Estimates for ideal, clean interfaces

Q: What does ML-predicted r²SCAN+rVV10 give for Nd2O2S(0001)/Ca4Sb2O(001)?
A: The work of separation is 0.58 J/m².

Task: estimate the ML-predicted r²SCAN+rVV10 result for MgAu(111)/RbDyS2(10-14) (remark: this method failed a lab check: work of separation).
Answer: work of separation 1.04 J/m²

Task: estimate the ML-predicted r²SCAN+rVV10 result for P4/nmm PaAs2(001) on P-3m1 CaZn2As2(10-11) (remark: this method failed a lab check: work of separation).
Answer: work of separation 0.88 J/m²

Q: What does ML-predicted r²SCAN+rVV10 give for Fe3Si(110)/YZn(110)?
A: The work of separation is 2.91 J/m².

Task: estimate the ML-predicted r²SCAN+rVV10 result for ZrS2(0001)/MgPSe3(0001).
Answer: work of separation 0.28 J/m²

Q: What does ML-predicted r²SCAN+rVV10 give for Pm-3m ScAl3(111) on Pm-3m YPt3(100)?
A: The work of separation is 4.53 J/m².

Q: What does ML-predicted r²SCAN+rVV10 give for Na(110) on LiCl(110) (rock salt structure) (remark: this method failed a lab check: a work of adhesion's change between two substrates)?
A: The work of separation is 0.3 J/m².

Q: What does ML-predicted r²SCAN+rVV10 give for I4/mcm CuAl2(101) on P-421m BaTe3(101) (remark: this method failed a lab check: work of separation)?
A: The work of separation is 1.1 J/m².

Task: estimate the ML-predicted r²SCAN+rVV10 result for Ru5Si3(110)/CoPt(100).
Answer: work of separation 4.28 J/m²

Q: What does ML-predicted r²SCAN+rVV10 give for YGa2(0001)/RuO2(101)?
A: The work of separation is 3.94 J/m².

Q: What does ML-predicted r²SCAN+rVV10 give for P213 RuSi(100) on C2/c Y2GeO5(110)?
A: The work of separation is 1.6 J/m².

Task: estimate the ML-predicted r²SCAN+rVV10 result for C2/m TaAs2(10-1) on Fd-3m YNi2(100).
Answer: work of separation 2.86 J/m²

Task: estimate the ML-predicted r²SCAN+rVV10 result for tetragonal YSi2(001)/GaSb(100) (remark: this method failed a lab check: work of separation).
Answer: work of separation 1.32 J/m²

Q: What does ML-predicted r²SCAN+rVV10 give for TiAl(110)/ZnSe(110) (remark: this method failed a lab check: work of separation)?
A: The work of separation is 1.34 J/m².

Q: What does ML-predicted r²SCAN+rVV10 give for Fm-3m Al(100) on Cmc21 Rb2Se3(010) (remark: this method failed a lab check: work of separation)?
A: The work of separation is 0.42 J/m².

Q: What does ML-predicted r²SCAN+rVV10 give for C2/m Ni3Sn4(100) on P63/mmc AuSn(10-11)?
A: The work of separation is 2.24 J/m².